Machine-learning estimates, not calculations

Task: estimate the ML-HSE result for a W_Hf-Mg_Hf pair in o-HfO2 (Pca21) (remark: shallow levels aren't counted).
Answer: (6-/5-) level relative to the valence band maximum 5.69 eV

Q: What does ML-HSE give for a vanadium-for-Si substitution neighboring a Be-for-Si substitution in 4H-SiC (P63mc)?
A: The E_b for neutral pair from neutral constituents (positive if bound) is 1.45 eV.

Q: What does ML-predicted HSE give for a Li_i-Mo_Ga pair in wurtzite GaN (P63mc)?
A: The E_b for Mo_Ga³⁺ + Li_i⁺ → (Mo_Ga–Li_i)⁴⁺ (positive if bound) is -1.35 eV.